RhSn2–F-terminated diamond(111) interface; ML-r²SCAN with HSE06 band edges (remark: this method failed a lab check); electron barrier 0.81 eV
TaMoN–AlGaN2(0001) interface; ML-r²SCAN with HSE06 band edges (remark: this method failed a lab check); electron barrier 1.39 eV
Hf2Cu–6H-SiC(0001) interface; ML-r²SCAN with HSE06 band edges (remark: this method failed a lab check); electron barrier 0.92 eV
Zr2Pd–F-terminated diamond(001) interface; ML-r²SCAN with HSE06 band edges (remark: this method failed a lab check); electron barrier 0.45 eV
TaPd3 on ZnO(000-1); ML-r²SCAN with HSE06 band edges (remark: this method failed a lab check); electron barrier 0.49 eV
PtBi2–AlGaN2(0001) interface; ML-r²SCAN with HSE06 band edges (remark: this method failed a lab check); electron barrier 1.48 eV
YS–CdS(10-10) interface; ML-r²SCAN with HSE06 band edges (remark: this method failed a lab check); electron barrier -0.01 eV
Gd3Si5–AlN(10-10) interface; ML-r²SCAN with HSE06 band edges (remark: this method failed a lab check; 4f levels left out); electron barrier 2.40 eV
Cd–AlGaN2(10-10) interface; ML-r²SCAN with HSE06 band edges (remark: this method failed a lab check); electron barrier 1.95 eV
Zr3Ir on β-Ga2O3(-201); ML-r²SCAN with HSE06 band edges (remark: this method failed a lab check); electron barrier -0.24 eV
Ta2Si on GaN(000-1); ML-r²SCAN with HSE06 band edges (remark: this method failed a lab check); electron barrier 0.44 eV
W5Si3–Si(001) interface, with segregated F; ML-r²SCAN with HSE06 band edges (remark: this method failed a lab check); electron barrier 0.61 eV
Nb3Os on AlN(0001); ML-r²SCAN with HSE06 band edges (remark: this method failed a lab check); electron barrier 2.73 eV
MgB2–GaN(000-1) interface; ML-r²SCAN with HSE06 band edges (remark: this method failed a lab check); electron barrier 0.09 eV
Zr5Pb3–H-terminated diamond(001) interface; ML-r²SCAN with HSE06 band edges (remark: this method failed a lab check); electron barrier 4.82 eV
Eu on O-terminated diamond(111); ML-r²SCAN with HSE06 band edges (remark: this method failed a lab check); electron barrier 3.89 eV
CaAl2–diamond(110) interface; ML-r²SCAN with HSE06 band edges (remark: this method failed a lab check); electron barrier 4.19 eV
LaB6–InGaAs2(001) interface; ML-r²SCAN with HSE06 band edges (remark: this method failed a lab check); electron barrier -0.20 eV
ReB2–Si(110) interface, with segregated Se; ML-r²SCAN with HSE06 band edges (remark: this method failed a lab check); electron barrier 0.20 eV
VPt2–In2AsP(001) interface; ML-r²SCAN with HSE06 band edges (remark: this method failed a lab check); electron barrier 0.06 eV
ZrCo on AlGaN2(10-10); ML-r²SCAN with HSE06 band edges (remark: this method failed a lab check); electron barrier 1.54 eV
V3Pd on O-terminated diamond(110); ML-r²SCAN with HSE06 band edges (remark: this method failed a lab check); electron barrier 2.87 eV
IrO2–Si(111) interface, with segregated Te; ML-r²SCAN with HSE06 band edges (remark: this method failed a lab check); electron barrier 0.32 eV
V5Si3 on AlGaAs2(110); ML-r²SCAN with HSE06 band edges (remark: this method failed a lab check); electron barrier 0.74 eV
YPt2–diamond(001) interface; ML-r²SCAN with HSE06 band edges (remark: this method failed a lab check); electron barrier 4.25 eV
TaPt2–β-Ga2O3(100) interface; ML-r²SCAN with HSE06 band edges (remark: this method failed a lab check); electron barrier 0.56 eV
RuAl–3C-SiC(110) interface; ML-r²SCAN with HSE06 band edges (remark: this method failed a lab check); electron barrier 0.78 eV
HfIr3–Si(111) interface, with segregated La; ML-r²SCAN with HSE06 band edges (remark: this method failed a lab check); electron barrier 0.52 eV
MoN–3C-SiC(110) interface; ML-r²SCAN with HSE06 band edges (remark: this method failed a lab check); electron barrier 0.40 eV
Mo3Si–Ge(111) interface; ML-r²SCAN with HSE06 band edges (remark: this method failed a lab check); electron barrier 0.61 eV
OsO2 on 6H-SiC(0001); ML-r²SCAN with HSE06 band edges (remark: this method failed a lab check); electron barrier 1.56 eV
Hf2Cu–Ge(111) interface; ML-r²SCAN with HSE06 band edges (remark: this method failed a lab check); electron barrier 0.47 eV